Surrogate-model predictions

ML-predicted HSE06 gives Mo substituting for Ga and substitutional Li on the Ga site side by side in β-Ga2O3 a charge-neutral pair binding energy of 4.15 eV.

ML-predicted HSE06 gives vanadium substituting for Si next to interstitial Cr in 4H-SiC a binding energy for (vanadium_{Si}-Crᵢ)²⁺ formed from vanadium_{Si}⁺ + Crᵢ⁺ (energy cost of separating the pair) of 0.79 eV.

estimated HSE06 gives B occupying one Hf site with Ca occupying one Hf site as its nearest neighbour in Hf0.5Zr0.5O2 in hafnia's polar orthorhombic form, with Hf and Zr in alternate (001) planes a binding energy for E_F pinned at mid-gap of 0.2 eV.

estimated HSE06 predicts that Li on Hf's site next to interstitial Na in monoclinic HfO2 [P21/c] has a complex binding energy with E_F at the conduction band's bottom of 1.63 eV.